Estimates only: a machine-learned model predicted what each named method would give, and no value below is a calculation or measurement. Some random noise has been added.

Question: For the (Al_In + Zr_i) complex in cubic In2O3, what is the binding energy E_b (energy cost of separating the pair) for neutral pair from neutral constituents in surrogate HSE06? Answer: about 0.65 eV.
For an interstitial palladium atom complexed with an interstitial nickel atom in θ-alumina, the surrogate HSE06 complex binding energy (neutral defects, positive if bound) is 1.26 eV.
With the surrogate HSE06 functional, the pair stabilization energy (energy saved by combining two neutral defects into a neutral complex) for a defect pair in 1L-WS2 with a single Ta atom replacing W next to Ti occupying one W site works out to about 0.8 eV.
For a defect pair in 1L-WSe2 with the Ni_W substitutional defect next to one Cl atom adsorbed on the sheet, we find the surrogate HSE06 pair binding strength (energy by which the neutral pair lies below its separate neutral constituents) to be 1.45 eV.
With exchange and correlation described by surrogate HSE06, the Eb for neutral defects (isolated defects minus complex) for the H–Ba complex (H_i–Ba_Ge) in α-quartz germanium oxide is 5.18 eV.
Property: pairing energy (positive = bound) for neutral defects; system: the In_Ge–Co_i center in tetragonal GeO2; surrogate HSE06 value: 3.7 eV.
As for a vacancy of Ga next to interstitial B in InGaZnO4 (P2/m, an ordered alloy), the complex binding energy for neutral defects (isolated defects minus complex) with surrogate HSE06 comes out at 7.61 eV.
With surrogate HSE06, the binding energy (positive if they attract) (between neutral defects) for a defect pair of the S interstitial and a P substitutional on O in tetragonal TiSrO<sub>3</sub> (I4/mcm) is 1.7 eV.
The entry for a pair made of cadmium incorporated on the aluminum sublattice and a missing oxygen atom in theta-Al₂O₃ records the surrogate HSE06 binding energy (positive if they attract) (between neutral defects) as 4.6 eV.
At the surrogate HSE06 level, the E_bind for neutral pair from neutral constituents (> 0 is attractive) for a nearest-neighbor Ti_i–Na_Hf pair in o-HfO2 (Pca21, no. 29) is 8.20 eV.
In surrogate HSE06, the binding energy E_b for neutral pair from neutral constituents (isolated defects minus complex) associated with the lanthanum–vacancy complex (La_{Al}–V_{Al}) in zinc-blende AlAs (F-43m, No. 216) is 1.5 eV.
This section concerns Bi on Sc's site next to Cl on O's site in cubic Sc2O3 (Ia-3), whose binding energy (positive if they attract) (between neutral defects) in surrogate HSE06 is 0.5 eV.
For Be on In's site next to Si on P's site in zinc-blende InP (F-43m), we find the surrogate HSE06 association energy (neutral pair from neutral constituents, > 0 is attractive) to be 0.0 eV.
The binding energy (positive if they attract) (between neutral defects) obtained with surrogate HSE06 for Hf_N-Zr_i in Si2N2O (Cmc2_1) is about 3.98 eV.
Q: What is the surrogate HSE06 E_bind (isolated defects minus complex) for neutral pair from neutral constituents for the Co–Co complex (Coᵢ–Co_B) in zincblende BAs? A: 1.21 eV.
Property: binding energy (positive if they attract) (between neutral defects); system: the complex formed by a Sb-for-Sn substitution and a H-for-O substitution (Sb_{Sn}–H_{O}) in tetragonal SnO; surrogate HSE06 value: 0.21 eV.
Property: binding energy (positive if they attract) (between neutral defects); system: a chromium–calcium defect pair (Cr(Ce)–Ca(Ce)) in ceria (CeO2) (Fm-3m); surrogate HSE06 value: 0.7 eV.
